Estimates, from a fitted model

Table. ML-estimated elastic stiffness c_11 [gigapascals].
Cr5Si2.8As0.2: 306
terbium tantalum selenide (Tb0.76Ta0.24Se2): 111
Cr-Ni-Pt compound CrNiPt2: 302
HfC12: 489
Fe0.01Ni0.99: 256
F2: 6.3
Ir-Ru-Rh-Os compound Ir0.84Ru0.024Rh0.036Os0.1: 557
Yb-Dy compound Yb0.06Dy0.94: 66
aluminum gallium boride (Al5GaB2): 207
Nd0.4Ho0.6: 66
Zr-Li compound Zr0.4Li0.6: 65